1. hexagonal Si$_2$Cd(10$\bar{1}$0) [P6$_3$/mmc, #194]: ML-RPBE H adsorption energy (RPBE) -0.18 eV
2. HfAl2Si4Ni10 [C2/m], (40-1) surface: ML-r²SCAN ΔE$_{ads}$(CO) at the r²SCAN level -2.02 eV
3. La2O2(O2) [C2/m], (11-1) surface: ML-RPBE O adsorption energy (RPBE) 2.18 eV
4. orthorhombic Ba$_7$La(010) [Pnma, #62]: ML-RPBE energy of adsorption of CH$_3$ (GGA-RPBE) 0.42 eV
5. cubic Ca$_3$Ni$_4$Si$_4$(100) [I$\bar{4}$3m, #217]: ML-r²SCAN ΔE$_{ads}$(OH) at the r²SCAN level -2.15 eV
6. Ru3Si4As3 [Im-3m], (211) surface: ML-RPBE O adsorption energy (RPBE) -0.35 eV
7. tetragonal Hf$_3$Ni$_4$As$_4$(102) [I$\bar{4}$2m, #121]: an ML model of the study of adsorption in HSE06 (starting from r²SCAN's structures) H adsorption energy (HSE06) -1.07 eV
8. orthorhombic Fe$_7$Ag$_4$Si$_3$(311) [Cmmm, #65]: ML-RPBE energy of adsorption of CH$_3$ (GGA-RPBE) 0.66 eV
9. tetragonal ScIr$_2$B$_2$C(112) [I4/mmm, #139]: an ML model of the study of adsorption in HSE06 (starting from r²SCAN's structures) CO adsorption energy (HSE06) -2.22 eV
10. orthorhombic La$_6$Pd$_5$(011) [Immm, #71]: an ML model of the study of adsorption in HSE06+D4 (starting from r²SCAN's structures) adsorption energy E$_{ads}$ of OH calculated using HSE06 with the D4 dispersion correction -2.45 eV
11. triclinic Ta$_4$VSb$_{11}$O$_{32}$(110) [P1, #1]: an ML model of the study of adsorption in HSE06+D4 (starting from r²SCAN's structures) adsorption energy E$_{ads}$ of H$_2$O calculated using HSE06 with the D4 dispersion correction -1.04 eV
12. BaIrSn2 [Cmcm], (131) surface: ML-RPBE H adsorption energy (RPBE) -0.26 eV
13. tetragonal Mg$_3$Pd$_7$(112) [I4$_1$/a, #88]: an ML model of the study of adsorption in HSE06 (starting from r²SCAN's structures) H adsorption energy (HSE06) -0.71 eV
14. tetragonal CeRh$_2$Si$_2$(103) [I4/mmm, #139]: ML-RPBE energy of adsorption of OH (GGA-RPBE) -1.25 eV
15. tetragonal Zn$_3$In$_8$Ni$_{12}$Ge(001) [P$\bar{4}$2m, #111]: ML-RPBE energy of adsorption of HCOO (GGA-RPBE) -0.80 eV
16. Zr5AsP4 [Immm], (011) surface: an ML model of the study of adsorption in HSE06+D4 (starting from r²SCAN+rVV10's structures) adsorption energy E$_{ads}$ of CO calculated using HSE06 with the D4 dispersion correction -1.13 eV